We used a machine-learned model to estimate what the named method would give for every value below; these are not calculations or measurements. Some random noise has been added.

Checked the surrogate DFT-HSE06 trap binding energy (last interstitial only, all species neutral, positive if trapped) for the defect in Si made by adding interstitial N to the Sn2V cluster and got about 3.41 eV.
The surrogate DFT-HSE06 functional places the incremental binding energy (separate cluster and interstitial minus the combined complex, all neutral) for the defect in diamond cubic Si (Fd-3m) made by adding one Na atom in an interstitial position to the dopant-decorated vacancy In4V at 0.8 eV.
Surrogate DFT-HSE06 complex binding energy (neutral pair from neutral constituents, energy cost of separating the pair) for Ni on Ge's site next to interstitial vanadium in zinc-blende SiGe (F-43m, an ordered alloy): 2.09 eV.
Surrogate DFT-HSE06 | the defect in elemental silicon made by adding Cu at an interstitial site to a cluster of one C substituted next to a vacancy (remark: all defects neutral) | incremental interstitial binding energy | 4.2 eV
As for a cluster of one Se and two Al substituted next to a vacancy in diamond-cubic germanium (#227) (remark: all defects neutral), the overall binding energy with surrogate DFT-HSE06 comes out at about 3.2 eV.
For a system consisting of the B2V complex in diamond-cubic Ge (Fd-3m) (remark: all defects neutral), the surrogate DFT-HSE06 total binding energy is about 0.2 eV.
The short answer is that the surrogate DFT-HSE06 stepwise interstitial binding energy for an extra Zn atom between lattice sites trapped by the vacancy-centred Be4V cluster in Si (silicon) (remark: all defects neutral) is 3.2 eV.
The vacancy-dopant cluster binding energy (amount by which the neutral cluster lies below all its isolated neutral parts) that surrogate DFT-HSE06 assigns to the vacancy-centred AlNV cluster in diamond-cubic germanium is 2.4 eV.
Result for the Zn_Ge-H_i complex in zinc-blende SiGe (ordered arrangement of the alloy atoms), surrogate DFT-HSE06 level, binding energy (positive if they attract) (between neutral defects): 1.99 eV.
Going by surrogate DFT-HSE06, the pair binding energy (positive if bound) for neutral pair from neutral constituents for As on Ge's site next to In on Ge's site in diamond-cubic Ge (Fd-3m) should be 1.4 eV.
Surrogate DFT-HSE06 | S on a lattice site paired with Mn on a lattice site (S_Si–Mn_Si) in diamond cubic Si | binding energy (energy cost of separating the pair) for neutral pair from neutral constituents | 2.3 eV
Entry for a substitutional In dopant paired with a substitutional vanadium dopant in α-germanium: surrogate DFT-HSE06 binding energy E$_{b}$ (energy cost of separating the pair) for neutral defects = 1.0 eV.
The surrogate DFT-HSE06 result for the complex binding energy (energy cost of separating the pair) for neutral defects of a Cr–Zn defect pair (Cr$_\text{Si}$–Zn$_\text{i}$) in zinc-blende GeSi (alloy with ordered site occupancy) is 1.99 eV.
Turning to a cluster of one Ga and two Se substituted next to a vacancy in Si, the surrogate DFT-HSE06 full dissociation energy (cost of separating the cluster into a vacancy and individual dopants, all neutral) amounts to 6.9 eV.
Entry for the cobalt–palladium complex (Co_{i}–Pd_{Ge}) in diamond-cubic germanium (#227): surrogate DFT-HSE06 binding energy (positive if they attract) (between neutral defects) = 1.0 eV.
Based on surrogate DFT-HSE06, the E_bind (energy released on pairing) for neutral defects for the Ni–Ta complex (Ni_Ge–Taᵢ) in α-germanium is estimated at 2.61 eV.
Density functional theory with surrogate DFT-HSE06 puts the cluster binding energy (isolated neutral vacancy and dopants minus the neutral cluster) for a cluster of three Be substituted next to a vacancy in diamond cubic Si (Fd-3m) at 4.6 eV.
Note that the surrogate DFT-HSE06 sequential binding energy (energy with which the preformed neutral cluster holds one further neutral interstitial) for an extra Hf atom between lattice sites added to the C4V complex in elemental silicon (Si) is 5.8 eV.
